{"compound": "Sc5GeRu6", "space_group": "Cmmm", "method": "ML-r²SCAN", "reflectance (550 nm) [%]": 40.9}
{"compound": "Zn2Fe9AgPtAu", "space_group": "P2", "method": "ML-r²SCAN", "reflectance (550 nm) [%]": 56.8}
{"compound": "Dy3Sc2Pd2Se10", "space_group": "I4/mmm", "method": "ML-r²SCAN", "reflectance (550 nm) [%]": 35.3}
{"compound": "Rh4Mo3", "space_group": "I4/mmm", "method": "ML-r²SCAN", "reflectance (550 nm) [%]": 69.3}